Every entry in this file is a machine-learned estimate of what the listed functional would return, not a calculated or measured result. Some random noise has been added.

Within ML-DFT-r2SCAN, the dopant segregation energy for an interstitial N atom located at the Ge(100)/YGe (CrB type) boundary (remark: an idealized interface) comes to -2.4 eV.
ML-DFT-r2SCAN puts the relaxed film-substrate work of separation for baddeleyite-type HfO2(-111) coated with TiAl(101), with 2/3 ML of B at the boundary (remark: not checked against measurements) at 1.0 J m⁻².
ML-r²SCAN+rVV10 work of separation (relaxed, with the impurity staying on whichever surface gives the lower energy) for Al(001) deposited over Cl at 12.6 atoms per nm² on polar orthorhombic hafnia-type ZrO2(100) (remark: this method failed a lab check: a work of adhesion's change between two substrates): 0.8 J m⁻².
The value we adopt for the ML-DFT-HSE06 interstitial trapping energy of Ta at an interstitial site trapped by a vacant site bordered by one Ga in substitutional positions in diamond cubic Si (remark: all defects neutral) is about 3.2 eV.
The predicted segregation energy per dopant atom for Sn on a host lattice site at the interface between PdIn and SiGe(100) (remark: an idealized interface), using ML-DFT-r2SCAN, is -0.44 eV.
Question: For an overlayer of Ir(001) on corundum-type Ga2O3(11-20) with Ti at 0.91 monolayer coverage at the buried interface (remark: not checked against measurements), what is the relaxed interfacial work of separation in ML-DFT-r2SCAN? Answer: 3.9 J m⁻².
With the ML-DFT-r2SCAN functional, the bulk-to-interface segregation energy for interstitial Pt in the interfacial region of Pd2Ge (Fe2P type)/Si(111) (remark: an idealized interface) works out to -1.89 eV.
Question: For the (Fe_{Si} + Au_{Si}) complex in zinc-blende SiGe (an ordered alloy), what is the binding energy (positive if they attract) (between neutral defects) in ML-DFT-HSE06? Answer: about 0.7 eV.
